Predictions of a model fitted to DFT for known or invented materials (not calculations).

Task: estimate the ML-r2SCAN+rVV10 shifted to the HSE06 gap result for C12H7Cl2NSr6 (P-3m1).
Answer: refractive index at a wavelength of 589 nm 2.2

Task: estimate the ML-r2SCAN shifted to the HSE06 gap+SOC result for AuBaBiS3 (P2_1/m).
Answer: refractive index at a wavelength of 589 nm 3.4

Task: estimate the ML-r2SCAN+rVV10 shifted to the HSE06 gap result for BiOCl (P4/nmm).
Answer: refractive index at a wavelength of 589 nm 2.4

Task: estimate the ML-r2SCAN shifted to the HSE06 gap result for Ba5Cu2HgO13SrV2 (P2_1/c).
Answer: refractive index at a wavelength of 589 nm 2.1

Q: What does ML-r2SCAN shifted to the HSE06 gap give for Mn6Nb3O24Sb (R3)?
A: The refractive index at a wavelength of 589 nm is 2.6.

Q: What does ML-r2SCAN+rVV10 shifted to the HSE06 gap give for Pb4LaAgSe6 (I41/amd)?
A: The refractive index at a wavelength of 589 nm is 4.8.

Q: What does ML-r2SCAN+U shifted to the HSE06 gap give for CaO6SnTi2 (P4_2mc)?
A: The refractive index at a wavelength of 589 nm is 2.5.

Q: What does ML-r2SCAN shifted to the HSE06 gap give for CuNa2S6Sn2 (C2/m)?
A: The refractive index at a wavelength of 589 nm is 2.6.

Task: estimate the ML-r2SCAN shifted to the HSE06 gap result for Cs2F7Ga (C2/c).
Answer: refractive index at a wavelength of 589 nm 1.5

Q: What does ML-r2SCAN+rVV10 shifted to the HSE06 gap give for S2TeTl (P1)?
A: The refractive index at a wavelength of 589 nm is 3.8.

Q: What does ML-r2SCAN+rVV10 shifted to the HSE06 gap give for BaBi2F18Os (P2/c)?
A: The refractive index at a wavelength of 589 nm is 1.7.

Task: estimate the ML-r2SCAN+rVV10 shifted to the HSE06 gap result for BaBr6CaNa2 (R3).
Answer: refractive index at a wavelength of 589 nm 1.8

Q: What does ML-r2SCAN shifted to the HSE06 gap give for MgS4V2 (I4_122)?
A: The refractive index at a wavelength of 589 nm is 3.0.

Task: estimate the ML-r2SCAN+rVV10 shifted to the HSE06 gap result for Tl7Bi8As16HSe48 (P-6m2).
Answer: refractive index at a wavelength of 589 nm 4.5

Q: What does ML-r2SCAN shifted to the HSE06 gap give for Ca2O14Sb3Sc3 (R-3m)?
A: The refractive index at a wavelength of 589 nm is 1.9.

Q: What does ML-r2SCAN shifted to the HSE06 gap give for KPbAs3Se6 (Fdd2)?
A: The refractive index at a wavelength of 589 nm is 3.6.

Task: estimate the ML-r2SCAN shifted to the HSE06 gap result for CoF8GeRb2 (Pm).
Answer: refractive index at a wavelength of 589 nm 1.4

Q: What does ML-r2SCAN+U shifted to the HSE06 gap give for BiFeTeO6 (P-31c)?
A: The refractive index at a wavelength of 589 nm is 2.3.

Task: estimate the ML-r2SCAN+rVV10 shifted to the HSE06 gap result for Br4InKNa2 (Cmcm).
Answer: refractive index at a wavelength of 589 nm 1.9

Task: estimate the ML-r2SCAN shifted to the HSE06 gap result for K8(H6TeO6)(P8O24)·2H2O (P-1).
Answer: refractive index at a wavelength of 589 nm 1.5

Task: estimate the ML-r2SCAN+rVV10 shifted to the HSE06 gap result for C13H12Br4O2 (P2_1/m).
Answer: refractive index at a wavelength of 589 nm 1.9

Task: estimate the ML-r2SCAN shifted to the HSE06 gap result for Ac2MnS6Zr (P2_1/c).
Answer: refractive index at a wavelength of 589 nm 2.9

Q: What does ML-r2SCAN+rVV10 shifted to the HSE06 gap give for Ag3As2Cs2K (P-1)?
A: The refractive index at a wavelength of 589 nm is 3.3.

Q: What does ML-r2SCAN+U shifted to the HSE06 gap give for BaCrF4 (I4/mcm)?
A: The refractive index at a wavelength of 589 nm is 1.5.